Calculated results with some random noise added

- ordered In0.5Ga0.5As [P-4m2, #115], H hopping between interstitial positions, ordered zinc-blende, q = +1: approximate HSE06 Em along [0 1 0] 0.53 eV
- ordered Hf0.5Zr0.5O2 [Pc, #7], Br hopping between interstitial positions, ordered ferroelectric, q = -1: approximate r2SCAN (remark: In r2SCAN a form with the displaced host atom further from the guest, or the host further rearranged, lies up to 0.6 eV below the lowest compact form) Em along [1 0 0] 1.3 eV